Learned estimates of DFT results for real and hypothetical materials (not first-principles results).

crystal	symmetry	theory	daylight transmittance of a 10 nm film [%]
AlFe14Ge	Pm-3m	ML-DFT-r2SCAN	24.9
Fe2NiRh3Sn4	P-4m2	ML-DFT-r2SCAN	29.0
LuIn2Se3	Cmmm	ML-DFT-r2SCAN	48.7
Ca5MgZr2	I4/mcm	ML-DFT-r2SCAN	40.1
Pb4NiYb	C2/m	ML-DFT-r2SCAN	19.7
Tl2Sn12Bi6Te9Ir3	Cm	ML-r²SCAN+rVV10	14.8
NbTa3Y2B7	Pmn21	ML-DFT-r2SCAN	25.4
In2Nb3TiN2	P3m1	ML-DFT-r2SCAN	20.0